ML-HSE06 hybrid DFT predicts that monoclinic Na3Li2NpO6 [C2/m, no. 12] has an estimated VBM–CBM gap of 3.15 eV.
ML-HSE06 hybrid DFT gives rhombohedral TlZn4Ta3O12 [R3, no. 146] an estimated VBM–CBM gap of 4.15 eV.
ML-HSE06 hybrid DFT gives triclinic ZnIn2Te2S2 [P1, no. 1] an estimated VBM–CBM gap of 1.89 eV.
ML-HSE06 hybrid DFT gives monoclinic RbPb2IO6 [P2_1/c, no. 14] an estimated VBM–CBM gap of 4.17 eV.
ML-HSE06 hybrid DFT predicts that orthorhombic Ba3MgGeN4 [Pnna, no. 52] has an estimated VBM–CBM gap of 2.40 eV.
ML-HSE06 hybrid DFT predicts that orthorhombic CrP2F [Cmcm, no. 63] has an estimated VBM–CBM gap of 0.00 eV.
ML-HSE06 hybrid DFT predicts that tetragonal K3Cr2Fe2F13 [I4/mmm, no. 139] has an estimated VBM–CBM gap of 2.91 eV.
ML-HSE06 hybrid DFT predicts that triclinic C20H10O18Nd2 [P-1, no. 2] (remark: 4f levels left out) has an estimated VBM–CBM gap of 3.96 eV.
ML-DD-RSH-CAM with spin-orbit coupling predicts that orthorhombic Cs5Sb3H3Ru9I11 [Pmmm, no. 47] has an estimated VBM–CBM gap of 1.45 eV.
ML-HSE06 hybrid DFT predicts that tetragonal Ba3Zr2Se7 [I4/mmm, no. 139] has an estimated VBM–CBM gap of 0.76 eV.
ML-HSEsol predicts that monoclinic Rb2SrNpS4 [P2/m, no. 10] has an estimated VBM–CBM gap of 2.35 eV.
ML-HSE06 hybrid DFT predicts that tetragonal Be4Al6Zn8O21 [I-4, no. 82] has an estimated VBM–CBM gap of 4.87 eV.
ML-HSE06 hybrid DFT gives monoclinic Li3Mg2IrO6 [C2/m, no. 12] an estimated VBM–CBM gap of 1.26 eV.
ML-HSE06 hybrid DFT gives tetragonal Dy4Si2O7S3 [I4_1/amd, no. 141] (remark: 4f levels left out) an estimated VBM–CBM gap of 3.61 eV.
ML-HSE06 with spin-orbit coupling gives orthorhombic NaLi2AgS2 [Ibam, no. 72] an estimated VBM–CBM gap of 3.12 eV.
ML-HSE06 hybrid DFT predicts that tetragonal ZnTi8N4 [I4/m, no. 87] has an estimated VBM–CBM gap of 0.00 eV.